# Values estimated by a neural network

compound	symmetry	case	method	remark	result
Co3Pt2Cu3	P4mm	(001) surface	ML-r²SCAN	-	γ<sub>surf</sub> 1.7 J m-2
fcc Cu (111)/PbFCl-type LaSF (001) Schottky contact	-	-	ML-r²SCAN+rVV10 with HSE06 band edges	this method failed a lab check	Schottky barrier Φ<sub>n</sub> -0.2 eV
Ti<sub>2</sub>MoPb(211)	Fm-3m	-	ML-r²SCAN	-	vacuum work function 3.9 eV
V<sub>2</sub>H/CdZnTe<sub>2</sub> (001) interface	-	-	ML-r²SCAN	-	interfacial energy 1.0 J m-2
Mg<sub>3</sub>Rh<sub>3</sub>Zn<sub>2</sub>(013)	Immm	-	ML-r²SCAN	-	vacuum work function 3.9 eV
C<sub>18</sub>H<sub>20</sub>CuN<sub>6</sub>O<sub>10</sub>	P-1	-	ML-HSE06	-	clamped-ion dielectric permittivity ε(∞) 2.8
MgCd<sub>2</sub>TeO<sub>6</sub>	P2<sub>1</sub>/c	-	ML-r²SCAN	-	m<sub>h</sub>* 4 m₀
tetragonal strontium nickel molybdate(120)	-	from the bulk band edges	ML-r²SCAN	-	VBM depth below vacuum 5.3 eV